Learned estimates of DFT results for materials that may not exist:

ML-r2SCAN+rVV10 predicts that RbLiHgS2 (I-4m2, No. 119) has a hole DOS mass m_dh of 2.1 mₑ.